Estimates from a network trained on simulations:

According to ML-r²SCAN, GaPt<sub>6</sub>Mg in P-3 has a bare plasma frequency ω<sub>pl</sub> of 3.88 eV.
At the ML-r2SCAN+rVV10 level, Rh2Se2IBr in P4/m (at 300 K) shows an isotopically pure lattice thermal conductivity of 6.5 W m⁻¹ K⁻¹.
According to ML-r2SCAN+rVV10, scheelite-type CaZnF<sub>4</sub> (001) grown on rhombohedral RbSmO<sub>2</sub> (10-14), lattice match 2 (remark: this method failed a lab check) has an ideal work of separation (W<sub>sep</sub>) of 0.83 J/m2.
According to ML-HSE06, Li<sub>3</sub>K<sub>3</sub>Se<sub>4</sub>S<sub>4</sub> in C2/m has an estimated band gap E<sub>g</sub> of 1.67 eV.
According to ML-r²SCAN, the interface between W<sub>3</sub>Bi and amorphous HfO<sub>2</sub>, with 4.5 interfacial O atoms per nm² (remark: a learned potential made the glass; this method failed a lab check) has an effective work function of 4.48 eV.
At the ML-r²SCAN level, Zr<sub>7</sub>Si<sub>2</sub>Ag<sub>14</sub>Te<sub>17</sub>Se<sub>7</sub> in C2/m shows an average lattice thermal conductivity κ<sub>L</sub> at room temperature without isotope scattering (Boltzmann transport equation, r2SCAN) of 0.65 W m⁻¹ K⁻¹.
At the ML-r2SCAN+rVV10 level, fluorite CaF<sub>2</sub> (110) grown on orthorhombic Ta<sub>3</sub>N<sub>5</sub> (001) (remark: this method failed a lab check) shows an ideal work of separation (W<sub>sep</sub>) of 1.47 J/m2.
At the ML-r2SCAN+rVV10 level, the Co (0001)/ReB<sub>2</sub> (10−10) interface (remark: this method failed a lab check) shows a separation work of 4.74 J/m2.
According to ML-r2SCAN+rVV10 with HSE06 band edges, a cubic ScAl<sub>3</sub> (110)/TiO<sub>2</sub> (110) [P4<sub>2</sub>/mnm] stack (remark: this method failed a lab check) has a Φ<sub>Bn</sub> of 0.41 eV.
According to ML-r2SCAN+rVV10, amorphous C76H17B7 at 1.926 g/cm³ (remark: a learned potential made the glass) has a ΔE<sub>form</sub> of 0.37 eV per atom.
At the ML-r2SCAN+rVV10 level, the (101) surface of Na4PdI6 in P4/mnc shows a VBM depth below vacuum of 5.73 eV.
At the ML-r2SCAN+rVV10 level, cubic RbF (100) grown on cubic ScB<sub>12</sub> (110) (remark: this method failed a lab check) shows an ideal work of separation (W<sub>sep</sub>) of 0.94 J/m2.
At the ML-RPBE level, Sn<sub>4</sub>Ba<sub>5</sub>(101) in C2/m shows an E<sub>ads</sub> of CO (RPBE) of -0.73 eV.
According to ML-r²SCAN, Ga<sub>4</sub>Pd in P-42<sub>1</sub>c has a formation energy of -0.23 eV per atom.
At the ML-r2SCAN+rVV10 level, amorphous Si67Ga27Al6 oxide (remark: a learned potential made the glass) shows a ΔE<sub>form</sub> of -2.70 eV per atom.
According to ML-HSE06, Bi<sub>4</sub>Cr<sub>3</sub>MnB<sub>3</sub>O<sub>18</sub> in I-4 has an estimated band gap E<sub>g</sub> of 1.36 eV.